Machine-learning estimates, not calculations

According to surrogate HSE, K on Cu's site next to Sr on Cu's site in Cu2O (Pn-3m) has an E_bind for neutral defects (energy released on pairing) of 0.31 eV. According to surrogate HSE, the N_P–Ba_In center in InP has an E_bind for (Ba_In–N_P)^{0} formed from Ba_In^{0} + N_P^{0} (energy released on pairing) of 0.76 eV. At the surrogate HSE level, Hf on B's site next to a vacancy of N in BN (F-43m) shows an E_bind for (Hf_B–V_N)^{2+} formed from Hf_B^{+} + V_N^{+} (energy released on pairing) of 1.3 eV. According to ML-predicted HSE, the O_i–Li_Si center in β-Si3N4 has an E_bind for (Li_Si–O_i)^{2-} formed from Li_Si^{2-} + O_i^{0} (energy released on pairing) of 1.32 eV. According to ML-estimated HSE, the N_i–N_i center in monoclinic HfO2 has an E_bind for (N_i–N_i)^{2+} formed from N_i^{+} + N_i^{+} (energy released on pairing) of 1.54 eV. At the ML-predicted HSE level, the Si_Ga–C_Ga center in CuAu-type In0.5Ga0.5As (ordered alloy) shows an E_bind for Fermi energy at mid-gap (energy released on pairing) of -0.24 eV. According to surrogate HSE, the Mo_Al–Li_Al center in α-Al2O3 has an E_bind for (Li_Al–Mo_Al)^{0} formed from Li_Al^{2-} + Mo_Al^{2+} (energy released on pairing) of 2.06 eV. At the surrogate HSE level, the C_i–O_C center in C (Fd-3m, cubic) shows an E_bind for (O_C–C_i)^{2+} formed from O_C^{+} + C_i^{+} (energy released on pairing) of 3.81 eV. According to ML-predicted HSE, interstitial Co next to interstitial F in diamond cubic Si (Fd-3m) has an E_bind for Fermi energy at the valence band edge (energy released on pairing) of -0.14 eV. According to ML-predicted HSE, S on O's site next to interstitial F in alpha-quartz SiO2 (P3221) has an E_bind for (S_O–F_i)^{-} formed from S_O^{0} + F_i^{-} (energy released on pairing) of 0.57 eV. At the ML-HSE level, Ga on Se's site next to N on Se's site in 2H-WSe2 (P63/mmc) shows an E_bind for (Ga_Se–N_Se)^{-} formed from Ga_Se^{0} + N_Se^{-} (energy released on pairing) of 0.38 eV. According to estimated HSE, the Mg_Si–Hf_Si center in 4H-SiC has an E_bind for Fermi energy at the conduction band edge (energy released on pairing) of 0.1 eV. At the ML-predicted HSE level, Mg on Sn's site next to a vacancy of Sn in rutile SnO2 (P42/mnm) shows an E_bind for neutral defects (energy released on pairing) of 2.12 eV. At the estimated HSE level, Hf on Ga's site next to interstitial Cr in beta-Ga2O3 (C2/m) shows an E_bind for (Hf_Ga–Cr_i)^{+} formed from Hf_Ga^{+} + Cr_i^{0} (energy released on pairing) of 0.13 eV. According to ML-HSE, Re on Al's site next to Zn on Al's site in wurtzite AlN (P63mc) has an E_bind for neutral defects (energy released on pairing) of 3.1 eV. According to ML-estimated HSE, the Mn_i–La_Ga center in GaN has an E_bind for (La_Ga–Mn_i)^{2+} formed from La_Ga^{0} + Mn_i^{2+} (energy released on pairing) of 0.29 eV. At the surrogate HSE level, S on O's site next to Sr on La's site in rhombohedral LaAlO3 (R-3c) shows an E_bind for Fermi energy at the valence band edge (energy released on pairing) of 0.77 eV. According to surrogate HSE, the K_Ga–B_Ga center in GaAs has an E_bind for neutral defects (energy released on pairing) of 0.59 eV. At the ML-HSE level, the Y_Zn–Cl_O center in ZnO shows an E_bind for (Cl_O–Y_Zn)^{2+} formed from Cl_O^{+} + Y_Zn^{+} (energy released on pairing) of -0.66 eV. According to estimated HSE, the Zn_Ga–Li_Ga center in GaP has an E_bind for neutral defects (energy released on pairing) of 0.36 eV. At the surrogate HSE level, the Co_i–Be_Y center in cubic Y2O3 (Ia-3, cubic) shows an E_bind for (Be_Y–Co_i)^{-} formed from Be_Y^{-} + Co_i^{0} (energy released on pairing) of 0.92 eV. At the ML-HSE level, the V_Ga–Nb_Zn center in InGaZnO4 (P2/m, monoclinic) (ordered alloy) shows an E_bind for (Nb_Zn–V_Ga)^{0} formed from Nb_Zn^{3+} + V_Ga^{3-} (energy released on pairing) of 3.53 eV. At the ML-estimated HSE level, the Se_Ge–Sb_Ge center in Ge shows an E_bind for (Sb_Ge–Se_Ge)^{3+} formed from Sb_Ge^{+} + Se_Ge^{2+} (energy released on pairing) of -0.73 eV. At the surrogate HSE level, the Re_Mo–Br_S center in 2H-MoS2 shows an E_bind for neutral defects (energy released on pairing) of 0.11 eV. At the ML-predicted HSE level, the Mn_i–Sn_Sc center in C-type Sc2O3 shows an E_bind for (Sn_Sc–Mn_i)^{0} formed from Sn_Sc^{-} + Mn_i^{+} (energy released on pairing) of 1 eV. At the surrogate HSE level, the V_N–Se_N center in Si2N2O (Cmc21, orthorhombic) shows an E_bind for (Se_N–V_N)^{2-} formed from Se_N^{-} + V_N^{-} (energy released on pairing) of 0.74 eV. According to ML-HSE, the Zn_In–Sc_In center in bixbyite In2O3 (Ia-3, cubic) has an E_bind for (Sc_In–Zn_In)^{+} formed from Sc_In^{0} + Zn_In^{+} (energy released on pairing) of 0.36 eV.